# Machine-learning estimates for possibly hypothetical materials

cerium thallium sulfide (Ce3TlS) (Pnma), (001) face by ML-r2SCAN -> WF 2.61 eV
Er2LuAl3SiSb2 (R-3), (14-50) face by ML-r2SCAN -> WF 3.89 eV
ordered Cr3Ga0.5Al0.5 (Pm-3), (210) face by ML-r2SCAN -> WF 4.23 eV
zirconium copper germanide (Zr2CuGe2) (C2/m), (100) face by ML-r2SCAN -> WF 4.16 eV
Lu3InCN (Pmm2), (100) face by ML-r²SCAN+rVV10 -> WF 3.59 eV
K2La5Na2Te6 (P-3m1), (0001) surface by ML-r²SCAN+rVV10 -> WF 2.19 eV
CoFeSe3 (Pca21), (110) surface by ML-r²SCAN+rVV10 -> WF 5.39 eV
hafnium molybdenum silicide (Hf9Mo4Si) (P6_3/mmc), (21-30) face by ML-r2SCAN -> WF 3.50 eV